Compound	Symmetry	Functional	Predicted bandgap [eV]
La5ZrFe2Sb4	P1	ML-DFT-HSE06	0.00
Cs₃ZrAg₃Sn₂Te₉	P1̄, no. 2	ML-DFT-HSE06	1.37
LaRhSeI₃F	P4/nmm, no. 129	ML-GW (G0W0 from r2SCAN)	1.24
Mg₃B₂N₄	P2/c, no. 13	ML-DFT-HSE06	3.84
LiMnAlH₆	P2₁/c, no. 14	ML-DFT-HSE06	2.61
Ca₁₅OsO₁₆	P4/mmm, no. 123	ML-DFT-HSE06	3.05
Sr2SF2	I4/mmm	ML-DFT-HSE06	4.37
Tl4WO5	P4/n	ML-DFT-HSE06	2.58
Bi₈NiHg₇Se₂₀	P2₁2₁2₁, no. 19	ML-DFT-HSE06	1.33
RbNaCdCl₄	P2₁/m, no. 11	ML-DFT-HSE06	5.13
Na₄Ca₈B₆O₂₃	P1, no. 1	ML-DFT-HSE06	5.22
Ti12In3Sb	Cmmm	ML-DFT-HSE06	0.00
RbTiSbO4	P21/m	ML-DFT-HSE06	4.28
LiAl₄Sb₄Br	Pmn2₁, no. 31	ML-DFT-HSE06	1.78
PtV₄S₈	P6₃/mmc, no. 194	ML-DFT-HSE06	0.00
SrCu₂SiO₄	I4̄2m, no. 121	ML-DFT-HSE06	2.12
Sr₄La₂Sn₂Te₂O₇	Immm, no. 71	ML-DD-RSH-CAM with spin-orbit coupling	1.61
Rb₈Au₃Cl₄	C2/m, no. 12	ML-DFT-HSE06	0.00
TlPb2BiAsF5	P3m1	ML-DFT-HSE06	1.31
InSnSbO₆	P2₁, no. 4	ML-GW (G0W0 from r2SCAN)	3.30
Cs₃Li₃CdBr₈	P4/m, no. 83	ML-DFT-HSE06	4.47
Sr₃In₂As₄	Pnma, no. 62	ML-HSEsol	1.03
MgZnAl₄As₄Te₂	Pmc2₁, no. 26	ML-DFT-HSE06	2.24
Ba₃Ta₂Zn₂In₄Se₁₇	Pnma, no. 62	ML-DFT-HSE06	1.70
Nb₂RuZr₂	P4/mbm, no. 127	ML-DFT-HSE06	0.00
Ca₉EuMg₃In₆Br₃₂	Pc, no. 7	ML-DFT-HSE06	2.56
Ca₃Co₂AgF₁₆	P4mm, no. 99	ML-DFT-HSE06	1.99
Rb₃Br₂Cl	I4/mmm, no. 139	ML-DFT-HSE06	5.60
Li₃Mg₃Tl₂InF₁₈	Pmma, no. 51	ML-DFT-HSE06	4.88
Sr₂GaSbS₅	Pnma, no. 62	ML-DFT-HSE06	2.87
Cs₃AlAg₈	I4̄m2, no. 119	ML-DFT-HSE06	0.00
NbGaS₂	P2₁/c, no. 14	ML-DFT-HSE06	0.00